Surrogate-model predictions for possibly hypothetical materials (not simulated directly).

a-N₄₇Ta₃₅Ge₁₈
functional: ML-r²SCAN+rVV10
remark: a learned potential made the glass
Young's modulus: 137 GPa

amorphous B65Ge19Si16 oxide
functional: ML-r²SCAN+rVV10
remark: a learned potential made the glass
Young's modulus: 32.2 GPa